Estimated by a model fitted to DFT

formula  functional  remark  work of separation [J/m²]
Pa(110) (I4/mmm) with a MoP(0001) (P$\bar{6}$m2) overlayer  ML-estimated r2SCAN+rVV10  -  5.03
Gd$_3$BiO$_3$(100) (C2/m) with a VB(001) (Cmcm) overlayer  ML-estimated r2SCAN+rVV10  this method failed a lab check: work of separation  2.38
4H SiC(10$\bar{1}$0) with an Er(0001) (P6$_3$/mmc) overlayer  ML-estimated r2SCAN+rVV10  this method failed a lab check: work of separation  3.91
P42/nmc HfO2(101) on P63/mmc LaSeF(0001)  ML-estimated r2SCAN+rVV10  -  1.21
AgI(110) (F$\bar{4}$3m) with a TaSi$_2$(10$\bar{1}$1) (P6$_4$22) overlayer  ML-estimated r2SCAN+rVV10  this method failed a lab check: work of separation  0.92
ZrS$_3$(001) (P2$_1$/m) with a V$_2$GaC(0001) (P6$_3$/mmc) overlayer  ML-estimated r2SCAN+rVV10  this method failed a lab check: work of separation  3.54
KHoS$_2$(10$\bar{1}$4) (R$\bar{3}$m) with a CdSnP$_2$(110) (I$\bar{4}$2d) overlayer  ML-estimated r2SCAN+rVV10  -  0.62
Nb(110) (Im$\bar{3}$m) with a Mo$_2$C(101) (Pbcn) overlayer  ML-estimated r2SCAN+rVV10  -  4.75
HfSe$_2$(0001) (P$\bar{3}$m1) with a SrTiO$_3$(100) (Pm$\bar{3}$m) overlayer  ML-estimated r2SCAN+rVV10  -  0.45
R-3c LaAlO3(11-20) on Pmc21 AlGaN2(100) [wurtzite (11-20)]  ML-estimated r2SCAN+rVV10  -  2.24
ErSb(100) (Fm$\bar{3}$m) with an AuSn(10$\bar{1}$1) (P6$_3$/mmc) overlayer  ML-estimated r2SCAN+rVV10  -  1.3
CdGeAs$_2$(110) (I$\bar{4}$2d) with an Au$_2$O$_3$(110) (Fdd2) overlayer  ML-estimated r2SCAN+rVV10  -  2.88
GaP(100) (F$\bar{4}$3m) with a PdTe(10$\bar{1}$0) (P6$_3$/mmc) overlayer  ML-estimated r2SCAN+rVV10  this method failed a lab check: work of separation  1.33
NbN(10$\bar{1}$0) (P$\bar{6}$m2) with a TaAs(001) (I4$_1$md) overlayer  ML-estimated r2SCAN+rVV10  -  3.39
Sc(0001)/Ti-terminated 211 MAX-type Ti$_2$AlC(0001)  ML-estimated r2SCAN+rVV10  this method has passed no lab check, and failed one on pairs that react  3.27